Machine-learning estimates, not calculations

crystal, method, remark, result
Pm-3m TiTc(100) on I41/a SrZnF4(001), ML-r2SCAN+rVV10, this method failed a lab check: work of separation, work of separation (WoS) 1.34 J/m2
P6₃/mmc Mg (101̄1) grown on R3̄m KYS₂ (101̄4), ML-r2SCAN+rVV10, this method failed a lab check: work of separation, work of separation (WoS) 0.51 J/m2
Cmcm YGe₃ (010) grown on Pm3̄m SrTiO₃ (110), ML-r2SCAN+rVV10, this method failed a lab check: work of separation, work of separation (WoS) 1.5 J/m2
I4/mcm Ni2B(110) on P4/nmm InBi(001), ML-r2SCAN+rVV10, -, work of separation (WoS) 2.69 J/m2
R3̄m PtCoO₂ (011̄2) grown on P6₃/mmc Ta₂GaC (0001), ML-r2SCAN+rVV10, -, work of separation (WoS) 4.37 J/m2
Fd3̄m LiGa (111) grown on Fm3̄m TaN (100), ML-r2SCAN+rVV10, -, work of separation (WoS) 1.44 J/m2
Fd3̄m Bi₂Ru₂O₇ (111) grown on Fm3̄m SrCl₂ (111), ML-r2SCAN+rVV10, this method failed a lab check: work of separation, work of separation (WoS) 0.4 J/m2
P63/mmc Co(0001) on Pm-3m RbHgF3(110), ML-r2SCAN+rVV10, this method failed a lab check: work of separation, work of separation (WoS) 1.61 J/m2
P4/mmm FePt (101) grown on I4/mcm W₅Si₃ (110), ML-r2SCAN+rVV10, -, work of separation (WoS) 4.07 J/m2
P-6m2 WC(10-10) on Cmcm TiSi2(010), ML-r2SCAN+rVV10, -, work of separation (WoS) 4.06 J/m2
Fd3̄m Si (111) grown on Cmc2₁ Al₄CO₄ (110), ML-r2SCAN+rVV10, -, work of separation (WoS) 1.26 J/m2
Fd3̄m YPt₂ (111) grown on Fd3̄m LaRh₂ (111), ML-r2SCAN+rVV10, -, work of separation (WoS) 3.9 J/m2
P6₃/mmc BaAgP (101̄0) grown on P2₁3 FeSi (100), ML-r2SCAN+rVV10, -, work of separation (WoS) 1.57 J/m2
Fd-3m LaRu2(111) on I4/mmm Sr3Ti2O7(001), ML-r2SCAN+rVV10, this method failed a lab check: work of separation, work of separation (WoS) 1.18 J/m2
Cmcm ZrSi (111) grown on I4/mcm Fe₂B (101), ML-r2SCAN+rVV10, -, work of separation (WoS) 3.3 J/m2
Fm3̄m Al (110) grown on Fm3̄m Ir (100), ML-r2SCAN+rVV10, -, work of separation (WoS) 6 J/m2
Pb(111) on ZnO(11−20) (wurtzite structure), ML-r2SCAN+rVV10, this method failed a lab check: a work of adhesion's change between two substrates, interfacial cleavage energy 0.73 J/m2
Pnna BiTaO₄ (010) grown on P2₁/c Ba₂Bi₂O₅ (100), ML-r2SCAN+rVV10, -, work of separation (WoS) 0.4 J/m2
P6̄m2 ZrTe (112̄0) grown on Fm3̄m Th (111), ML-r2SCAN+rVV10, -, work of separation (WoS) 2.05 J/m2
Fm3̄m Ag (100) grown on Fd3̄m ZnRh₂O₄ (110), ML-r2SCAN+rVV10, this method failed a lab check: work of separation, work of separation (WoS) 1.94 J/m2
Fm3̄m Ni (100) grown on Pm3̄m ScF₃ (100), ML-r2SCAN+rVV10, this method failed a lab check: work of separation, work of separation (WoS) 0.67 J/m2
F4̄3m CdTe (110) grown on I4₁/amd ScVO₄ (101), ML-r2SCAN+rVV10, -, work of separation (WoS) 0.42 J/m2
P6₃/mmc NiAs (101̄0) grown on I4/mcm Co₂B (110), ML-r2SCAN+rVV10, -, work of separation (WoS) 3.43 J/m2
R3̄m RbErS₂ (101̄4) grown on R3̄m KLuS₂ (101̄4), ML-r2SCAN+rVV10, -, work of separation (WoS) 1.1 J/m2